| Compound | Symmetry | System | Functional | Remark | Result |
|---|---|---|---|---|---|
| YAs on 6H-SiC(0001) | - | - | ML-r2SCAN meta-GGA | - | interfacial energy 2.15 J/m^2 |
| (110)-oriented NbFe4 surface | I4/m | - | ML-r2SCAN meta-GGA | - | workfunction 3.91 eV |
| (Bi2O3)0.439(SiO2)0.388(TiO2)0.173 glass | - | - | ML-r2SCAN+rVV10 | a learned potential made the glass | formation energy per atom -2.09 eV per atom |
| LiNa2AsSe4 | C2 | - | ML-HSEsol | - | heat of formation -0.81 eV per atom |
| RbCl2 | I4/mmm | - | ML-r2SCAN+rVV10 | - | electron effective mass m* 2.11 m0 |
| Sr4In2Se2S5 | P4/mbm | - | ML-r2SCAN+rVV10 | - | predicted electronic band gap 2.65 eV |
| two-layer BiTe2O5(OH) | - | - | ML-r2SCAN+rVV10 | this method failed a lab check | separation work 0.411 J/m^2 |
| (Sc2O3)0.573(Al2O3)0.245(TiO2)0.109(SiO2)0.073 glass | - | - | ML-r2SCAN meta-GGA | a learned potential made the glass | predicted band gap (tail states included) 3.58 eV |
| Hg3In3Sc4Dy | P-6m2 | - | ML-r2SCAN meta-GGA | - | rigidity modulus 40.7 GPa |
| PdSi | Cmcm | (010) surface | ML-r2SCAN meta-GGA | - | workfunction 4.73 eV |
| Cu58Si42 glass (at.%) | - | - | ML-r2SCAN meta-GGA | a learned potential made the glass; the modulus is about 15% above a fully relaxed glass's | Young's modulus E 101 GPa |
| InSr2TlBr6 | C2 | - | ML-r2SCAN+rVV10 | - | hole effective mass 2.35 m0 |
| Y3Si5/GaSb (110) | - | - | ML-r2SCAN meta-GGA | - | interfacial energy 0.10 J/m^2 |
| MgCa2Ba3P4 | I41 | - | ML-r2SCAN and r2SCAN+rVV10 | - | high-frequency relative permittivity 7.33 |
| molybdenum oxide trifluoride (MoOF3) | C2/c | - | ML-r2SCAN+U+rVV10 | - | hole effective mass 6.6 m0 |
| Ti3AlC2 on O-terminated diamond(001) | - | - | ML-r2SCAN with HSE06 band edges | this method failed a lab check | electron Schottky barrier 3.60 eV |
| Co4Zr3Y2Ba | Cmmm | - | ML-r2SCAN meta-GGA | - | incompressibility 56 GPa |
| Nb4YGeAu2 | C2/m | - | ML-r2SCAN meta-GGA | - | predicted electronic band gap 0.00 eV |
| Pnma SrZnO2(001) on R-3c Al2O3(0001) | - | - | ML-r2SCAN+rVV10 with HSE06 band edges | - | valence band discontinuity ΔEv (positive if higher in SrZnO2) 1.11 eV |
| (103)-oriented TiCdNa2O4 surface | I-4 | - | ML-r2SCAN meta-GGA | - | VBM depth below vacuum 5.03 eV |
| Bi2Ni2Zn3CaC2 | P4/mmm | neutral C vacancy (V(C)), C-rich | ML-r2SCAN meta-GGA | - | E_form 0.72 eV |
| MnCuAl2O4 | P-6m2 | (11-20) surface | ML-RPBE | - | RPBE ΔE_ads(*N) 1.53 eV |
| amorphous Pd37La33B30 oxide | - | - | ML-r2SCAN meta-GGA | a learned potential made the glass | ε(0) 15.7 |
| Al0.58Si0.33Ge0.09O0.68N0.68 glass | - | - | ML-r2SCAN meta-GGA | a learned potential made the glass | ε(0) 9.0 |